However they are worded, all statements below give machine-learned estimates of the named method's results, not calculations or measurements. Some random noise has been added.

The predicted relaxed work of separation for Cu(111) deposited over Mn at an areal density of 12.3 nm^-2 on HfO2(111) (baddeleyite type) (remark: not checked against measurements), using estimated DFT-r2SCAN, is 1.93 J m-2.
The entry for Al3Sc(111) deposited over 7.1 atoms of H per square nanometre on FeB-type TiSi(001) (remark: not checked against measurements) records the estimated DFT-r2SCAN relaxed separation work as 1.7 J m-2.
If estimated r2SCAN+rVV10 is used for W(110) deposited over 4.6 atoms of H per square nanometre on anti-CdI2-type Ta2C(01-11) (remark: this method has passed no lab check, and failed one on pairs that react), the resulting interfacial work of separation (both surfaces relaxed, impurity retained by the one that binds it more strongly) is 3.9 J m-2.
Estimated r2SCAN+rVV10 puts the work of adhesion (energy per area to part the interface into relaxed surfaces, leaving the impurity where the energy is lower) for the Ni(111)/N-terminated TaN(11-21) (ε-TaN type) interface with 4.8 atoms of O per square nanometre (remark: this method has passed no lab check, and failed one on pairs that react) at 1.5 J m-2.
Estimated r2SCAN+rVV10 predicts the work of separation (relaxed, with the impurity staying on whichever surface gives the lower energy) for the In(101)-on-fluorite-type BaF2(111) interface carrying 4.6e14 F atoms per square centimetre (remark: this method failed a lab check: a work of adhesion's change between two substrates) to be about 0.7 J m-2.
The short answer is that the estimated DFT-r2SCAN impurity-modified work of separation for Sn(100) on Si3N4(0001) (β-silicon nitride type) with a sheet density of 5.3e14 C atoms per cm² between them (remark: not checked against measurements) is 0.6 J m-2.
Estimated work of separation (relaxed separated slabs minus the joined interface, per unit area, with the impurity on its preferred side) for Cr(110) on anti-CdI2-type Ta2C(0001) with 6.5 Cl atoms per square nanometre trapped beneath the film (remark: not checked against measurements) (estimated DFT-r2SCAN): 0.48 J m-2.
Here the work of adhesion (energy per area to part the interface into relaxed surfaces, leaving the impurity where the energy is lower) for HfO2(111) (baddeleyite type) coated with Co(0001), with a sheet density of 8.2e14 Mg atoms per cm² at the boundary (remark: not checked against measurements) is given by estimated DFT-r2SCAN as 1.1 J m-2.
The estimated DFT-r2SCAN result for the relaxed work of separation (impurity left on the energetically preferred surface) of the Ni(111)/wurtzite-type AlN(10-10) interface after the addition of a sheet density of 7.3e14 Al atoms per cm² (remark: not checked against measurements) is 2.27 J m-2.
In the case of In(101) deposited over F at a coverage of 1.29 ML on Al-terminated aluminium diboride-type AlB2(0001) (remark: not checked against measurements), the work of separation after relaxation from estimated DFT-r2SCAN is 0.7 J m-2.
Method: estimated DFT-r2SCAN; property: interfacial work of separation (both surfaces relaxed, impurity retained by the one that binds it more strongly); structure: the Sr(111)/N-terminated ε-Fe2N-type Ta2N(-12-11) interface with 1.2e15 N atoms per square centimetre (remark: not checked against measurements); value: about 2.30 J m-2.
The short answer is that the estimated r2SCAN+rVV10 work of separation for the interface between W(110) and CrB-type NbB(010) containing 1.1e15 atoms/cm² of H (remark: this method has passed no lab check, and failed one on pairs that react) is 4.1 J m-2.
